Output of a DFT surrogate:

Hf2Nb2ZnS8 (P4/mmm), (101) surface
functional: ML-RPBE
*CO adsorption energy ΔE from RPBE: -0.86 eV

NbMgGe (Cmcm), (010) facet
functional: ML-r2SCAN
energy of nitrogen adsorption with the regularized-restored SCAN (r²SCAN) functional: -0.37 eV

BaAu2S2 (I4_1/amd), (321) facet
functional: ML-RPBE
energy of hydrogen adsorption with the revised Perdew–Burke–Ernzerhof (RPBE) functional: 0.69 eV

Ag2ZnGeTe4 (I-4), (100) facet
functional: ML-RPBE
energy of oxygen adsorption with the revised Perdew–Burke–Ernzerhof (RPBE) functional: 1.03 eV